These calculated values have been blurred a little, so none is exact

wurtzite AlN, O on N's site next to interstitial H | approximate HSE06 | ε(+2/0) above the valence band maximum 2.52 eV
diamond cubic Si, Al on Si's site next to Zn on Si's site | approximate HSE06 | binding energy associated with Al_Si(-1) + Zn_Si(0) → Al_Si–Zn_Si(-1) 0.81 eV
4H-SiC, Be substituting for Si directly beside a single Al atom replacing Si | approximate HSE06 | binding energy of the -2 complex -0.18 eV
α-Al2O3 (R-3c), Ga in place of one Al atom paired with substitutional Ga on the Al sublattice | approximate HSE06 | thermodynamic +1/0 level above the valence band 0.18 eV
zinc-blende ZnTe, Al_Zn-N_Te pair | approximate HSE06 (remark: at or just beyond a band edge in HSE06) | position of the 0/-1 level above the VBM 2.91 eV
molybdenite (MoS2) (P63/mmc), first-neighbour pair formed by the F_S substitutional defect and one P atom in place of a host S atom | approximate HSE06 (remark: F_S–P_S(-2) has its parts in two layers; at or just beyond a band edge in HSE06) | transition level for -1/-2 relative to the VBM 1.2 eV
Ge, H interstitial with charge +1, diamond-cubic | approximate r2SCAN | migration barrier (in all three dimensions) 0.32 eV
monoclinic HfO2, Sr at a site normally held by Hf and substitutional Nb on the Hf site side by side | approximate HSE06 (remark: the host may rearrange around Sr_Hf(0)) | binding energy (positive if they attract) (between neutral defects) 3.36 eV
β-Ga2O3 (C2/m), complex of Hf at a Ga site and substitutional Li on the Ga sublattice | approximate HSE06 | binding energy (positive if they attract) (Hf_Ga(+1) + Li_Ga(-2) → Hf_Ga–Li_Ga(-1)) 1.06 eV
cubic BN, complex of a C_B substitution and an O_N substitution | approximate HSE06 (remark: C_B–O_N(-3) has rearranged away from the named sites; some electrons of C_B–O_N(-3) may be the host's own) | transition level above valence band (-1/-3) 5.99 eV
wurtzite ZnO, Zn monovacancy and S substituting for O on neighbouring sites | approximate HSE06 (remark: S_O–v_Zn can rearrange into a lower defect) | binding energy (positive if they attract) (between neutral defects) 2.01 eV
monoclinic ZrO2, La atom occupying a Zr site next to an Y_Zr substitution | approximate HSE06 | defect-pair binding energy for La_Zr(0) + Y_Zr(0) → La_Zr–Y_Zr(0) 0.71 eV
Y2O3 (Ia-3), Sn migration by the interstitial mechanism, bixbyite, charge +4 | approximate HSE06 | migration barrier (in all three dimensions) 1.56 eV
tetragonal SrTiO3 (I4/mcm), complex of Na occupying one Sr site and the Sc-on-Ti substitution at nearest-neighbour separation | approximate HSE06 (remark: sensitive to the host's soft mode; the perfect host can distort, which the reference lacks; the host may rearrange around Na_Sr–Sc_Ti(0)) | pair binding energy for a Fermi level at the host's own trapped hole's level 0.46 eV
bulk 2H-WS2, O at a site normally held by S adjacent to a single W vacancy | approximate HSE06 | binding energy (positive if they attract) (between neutral defects) 0.45 eV
zinc-blende GaAs, B_Ga substitution next to a Ga atom occupying an As site | approximate HSE06 (remark: B_Ga–Ga_As can rearrange into a lower defect) | transition level above valence band (+1/0) 0.41 eV
hexagonal La2O3, Zr on the La sublattice as a nearest neighbour of one Ge atom in place of a host La atom | approximate HSE06 | pair binding energy at total charge +2 0.34 eV
bulk 2H-WSe2, Cl at a site normally held by Se adjacent to the H interstitial | approximate HSE06 | binding energy (positive if they attract) (Fermi level at the conduction band's bottom) 1.33 eV
rutile SnO2, N occupying one O site in the first coordination shell of one F atom in place of a host O atom | approximate HSE06 (remark: F_O–N_O(+6) can rearrange into a lower defect; F_O–N_O(+6) may not be converged; F_O–N_O(+5) may not be converged; the host may rearrange around F_O–N_O(+5); the host may rearrange around F_O–N_O(+6)) | transition level above valence band (+6/+5) 0.73 eV
wurtzite GaN (P63mc), B on the Ga site next to a F_N substitution | approximate HSE06 | binding energy (positive if they attract) (B_Ga(0) + F_N(+2) → B_Ga–F_N(+2)) 1.34 eV
InGaZnO4 (P2/m), migration of interstitial Si, ordered crystalline, charge +4 | approximate r2SCAN (remark: In r2SCAN a form with the displaced host atom further from the guest, or the host further rearranged, lies up to 0.4 eV below the lowest compact form) | energy barrier for diffusion (excluding formation) (along [0 1 0]) 2.31 eV
bixbyite In2O3 (Ia-3), Mg_In-V_In pair | approximate HSE06 (remark: Mg_In–v_In(+2) can rearrange into a lower defect; the host may rearrange around Mg_In–v_In(+2); the host may rearrange around Mg_In(+1); v_In(+2) can rearrange into a lower defect; the host may rearrange around v_In(+2)) | Fermi-level-dependent binding energy at the host's own trapped hole's level 0.47 eV
HfZrO4 (Pc), first-neighbour pair formed by the Si_Hf substitutional defect and Si substituting for Hf, an ordered alloy | approximate HSE06 (remark: the host may rearrange around Si_Hf–Si_Hf(+2)) | binding energy of the pair in charge state +2 0.95 eV
zircon-type ZrSiO4, O vacancy immediately neighbouring the Si vacancy | approximate HSE06 (remark: v_O–v_Si can rearrange into a lower defect; v_Si(0) can rearrange into a lower defect; the host may rearrange around v_Si(0); v_Si can rearrange into a lower defect) | neutral complex dissociation energy 6.2 eV
periclase (MgO), Al substituting for Mg next to a missing Mg atom | approximate HSE06 | transition level above valence band (+1/0) 0.36 eV
α-quartz SiO2 (P3221), V_O-H_i pair | approximate HSE06 | complex binding energy, v_O(0) + H_i(-1) → v_O–H_i(-1) 0.39 eV
wurtzite BeO (P63mc), Li-on-Be substitution directly beside H at an interstitial site | approximate HSE06 | energy of the 0/-2 transition above the valence band top 6.49 eV
zinc-blende CdTe, P substituting for Te adjacent to a vacant Cd site | approximate HSE06 (remark: the host may rearrange around P_Te–v_Cd(-1); P_Te–v_Cd can rearrange into a lower defect) | transition level above valence band (-1/-2) 0.91 eV
GeO2 (P42/mnm), Br_i, q = -1, rutile | approximate HSE06 | rate-limiting migration barrier (in all three dimensions) 1.09 eV
InP (F-43m), interstitial Na diffusion, zinc-blende, charge +1 | approximate r2SCAN | diffusion barrier (in all three dimensions) 1.05 eV
Y3Al5O12 (Ia-3d), Ni_i in charge state +2, garnet, unpaired electrons: 2 | approximate r2SCAN | energy barrier for diffusion (excluding formation) (in all three dimensions) 0.53 eV
beta-Si3N4 (P63/m), Mg substituting for Si as a nearest neighbour of the C_N substitutional defect | approximate HSE06 (remark: C_N–Mg_Si(+3) can rearrange into a lower defect; C_N–Mg_Si can rearrange into a lower defect) | binding energy (positive if they attract) (C_N(+1) + Mg_Si(0) + 2 h⁺ → C_N–Mg_Si(+3)) 1.84 eV